Estimated by a model fitted to DFT

Task: estimate the surrogate r²SCAN+rVV10 result for a film of cubic LaPb$_{3}$(111) on cubic YZn(100).
Answer: work of separation 1.96 J/m²

Q: What does surrogate r²SCAN+rVV10 give for a film of Pu2C3-type yttrium sesquicarbide (100) on cubic cesium lead chloride (100) (remark: this method failed a lab check: work of separation)?
A: The work of separation is 1.39 J/m².

Task: estimate the surrogate r²SCAN+rVV10 result for a film of β-Co(110) on orthorhombic chrome carbide (001).
Answer: work of separation 4.81 J/m²

Q: What does surrogate r²SCAN+rVV10 give for I4/m Zr5Te4(100) on Pm-3m NdHg(110)?
A: The work of separation is 1.29 J/m².

Task: estimate the surrogate r²SCAN+rVV10 result for P63/mmc Ti2InN(0001) on P21/m Pt6Si5(001).
Answer: work of separation 4.78 J/m²

Q: What does surrogate r²SCAN+rVV10 give for a film of CsCl-type TiTc(111) on rhombohedral sodium yttrium sulfide (0001) (remark: this method failed a lab check: work of separation)?
A: The work of separation is 0.88 J/m².

Q: What does surrogate r²SCAN+rVV10 give for Fm-3m Pd(100) on I-42d AgGaSe2(101) (remark: this method failed a lab check: work of separation)?
A: The work of separation is 1.98 J/m².

Task: estimate the surrogate r²SCAN+rVV10 result for CuPd(110) on RuSi(110) (caesium chloride structure) (remark: this method has passed no lab check, and failed one on pairs that react).
Answer: work of separation 3.67 J/m²